Estimates from a network trained on simulations for real and hypothetical materials (not calculations):

- CCo<sub>2</sub>Hf<sub>3</sub>PTa<sub>3</sub> (space group R3m): ML-PBEsol predicted energy gap 0.00 eV
- Ca<sub>3</sub>FGdNaO<sub>12</sub>P<sub>3</sub> (space group P-3), at 300 K: ML-r2SCAN κ<sub>L</sub> (isotopically pure) 1.53 W m⁻¹ K⁻¹
- β-(Al<sub>0.75</sub>Ga<sub>0.25</sub>)<sub>2</sub>O<sub>3</sub>/β-(Al<sub>0.375</sub>Ga<sub>0.625</sub>)<sub>2</sub>O<sub>3</sub> heterojunction, pseudomorphic on β-AlIn<sub>0.25</sub>Ga<sub>0.75</sub>O<sub>3</sub>(001): an ML model of a dielectric-dependent hybrid with spin–orbit coupling (remark: this method failed a lab check) band offset CBM(β-Al<sub>0.75</sub>Ga<sub>1.25</sub>O<sub>3</sub>) − CBM(β-Al<sub>1.5</sub>Ga<sub>0.5</sub>O<sub>3</sub>) -0.66 eV
- GaPSZn (space group R3m), temperature: 300: ML-r2SCAN+rVV10 average LTC at 300 K excluding isotope scattering, from r2SCAN Boltzmann transport calculations 35 W m⁻¹ K⁻¹
- ClH<sub>5</sub>I<sub>6</sub>N<sub>2</sub> (space group P-1): ML-r2SCAN+rVV10 shear modulus 5.1 GPa
- glassy S<sub>55</sub>Si<sub>11</sub>Sn<sub>34</sub>: ML-r2SCAN+D3 (remark: a learned potential made the glass) predicted band gap excluding tail states 1.98 eV
- CuMoP<sub>2</sub> (space group P-3m1): ML-r2SCAN B<sub>0</sub> 165 GPa
- AsPdS (space group Pca2<sub>1</sub>): ML-r2SCAN ΔE<sub>f</sub> -0.39 eV per atom
- InGaAs (In fraction 0.8125)/Al<sub>0.375</sub>Ga<sub>0.625</sub>As<sub>0.625</sub>Sb<sub>0.375</sub> heterojunction, pseudomorphic on InAs(001): ML-HSE06 with spin–orbit coupling (remark: this method failed a lab check) band offset VBM(In<sub>0.8125</sub>Ga<sub>0.1875</sub>As) − VBM(Al<sub>0.375</sub>Ga<sub>0.625</sub>As<sub>0.625</sub>Sb<sub>0.375</sub>) -0.24 eV
- (110) KP<sub>7</sub> surface (space group Pbcm), from the bulk band edges: ML-HSE06 IP 4.57 eV
- AlP<sub>2</sub>RbSe<sub>7</sub> (space group C2): ML-HSE06 predicted energy gap 2.37 eV
- SrY12Ni6 (space group Im-3): ML-r2SCAN B<sub>0</sub> 46.9 GPa
- La (111) (Fm-3m) contact on Cu<sub>2</sub>GeS<sub>3</sub> (010) (Cc): ML-r2SCAN+rVV10 with HSE06 band edges (remark: this method failed a lab check) electron Schottky barrier 0.18 eV
- (102) Ag<sub>2</sub>Cu<sub>7</sub>Mo<sub>2</sub>O<sub>32</sub>Ta<sub>8</sub>Tm surface (space group Pm): ML-r2SCAN γ<sub>surf</sub> 1.01 J m-2
- Br<sub>6</sub>CdCsLa (space group P-31c): ML-HSE06 predicted energy gap 4.90 eV
- glassy B<sub>0.72</sub>Nb<sub>0.28</sub>O<sub>1.78</sub>: ML-r2SCAN+rVV10 (remark: a learned potential made the glass) material density 2.83 g/cm3
- Ta (110)/Pt<sub>2</sub>Si (100): ML-r2SCAN+rVV10 (remark: this method failed a lab check) reversible work per unit area to separate the interface into two free surfaces 4.44 J m-2
- HfO<sub>6</sub>Pb<sub>2</sub>Pd (space group R3), carriers: holes: ML-HSE06 with spin-orbit coupling where it matters, averaged at 300 K direction-averaged hole mass from HSE06 1.48 mₑ
- ordered Ge<sub>0.5</sub>Si<sub>0.5</sub>O<sub>2</sub> (space group P3<sub>1</sub>21), substitutional chlorine impurity at the oxygen site (ClO): ML-r2SCAN with HSE06 band edges (remark: further charges may be stable) (+1/0) CTL above the VBM 4.70 eV
- Ag<sub>2</sub>CdGeS<sub>4</sub> (space group I-42m): ML-r2SCAN static relative permittivity 9.6
- LaP (100) (Fm-3m) grown on ZnGeP<sub>2</sub> (110) (I-42d): ML-r2SCAN+rVV10 with HSE06 band edges band offset VBM(LaP) − VBM(ZnGeP<sub>2</sub>) 0.41 eV
- glassy Zr<sub>0.78</sub>Mg<sub>0.13</sub>La<sub>0.09</sub>O<sub>x</sub>N<sub>y</sub> (N/(N+O) = 0.5): ML-r2SCAN+rVV10 (remark: a learned potential made the glass) material density 5.40 g/cm3
- LiNa<sub>2</sub>NbSe<sub>4</sub> (space group Cc): ML-r2SCAN electronic dielectric permittivity ε<sub>el</sub> (r2SCAN meta-GGA) 4.69
- Mg (0001)/MgAl<sub>2</sub>O<sub>4</sub> (001): ML-r2SCAN+rVV10 (remark: this method failed a lab check) reversible work per unit area to separate the interface into two free surfaces 0.46 J m-2
- (10-2) Ca<sub>2</sub>NbNdO<sub>6</sub> surface (space group P2<sub>1</sub>/c), from the bulk band edges: ML-HSE06 (remark: 4f levels left out) IP 6.13 eV
- scandium zirconate (space group R3), temperature: 300: ML-r2SCAN average LTC at 300 K excluding isotope scattering, from r2SCAN Boltzmann transport calculations 3.21 W m⁻¹ K⁻¹
- Ir<sub>5</sub>O<sub>24</sub>Sr<sub>9</sub> (space group Pmn2<sub>1</sub>): ML-PBEsol+U static relative permittivity 19.7
- (11-1) In<sub>3</sub>P<sub>4</sub>Y surface (space group Cm): ML-r2SCAN γ<sub>surf</sub> 0.67 J m-2
- ordered K<sub>2</sub>Si<sub>0.6</sub>Ge<sub>0.4</sub>Se<sub>3</sub> (space group P-1): ML-r2SCAN and r2SCAN+rVV10 static relative permittivity 7.6
- Ba2Sr3Ag4 (space group P21/m): ML-r2SCAN predicted energy gap 0.00 eV
- MoBi in contact with a-HfO<sub>2</sub>, with 4.5 interfacial O atoms per nm²: ML-r2SCAN (remark: a learned potential made the glass; this method failed a lab check) effective work function of the metal on the dielectric 4.62 eV
- Al0.625Ga0.375N/In0.0625Al0.875Ga0.0625N on GaN(0001): ML-HSE06 with spin–orbit coupling (remark: this method failed a lab check) band offset CBM(In<sub>0.0625</sub>Al<sub>0.875</sub>Ga<sub>0.0625</sub>N) − CBM(Al<sub>0.625</sub>Ga<sub>0.375</sub>N) 0.14 eV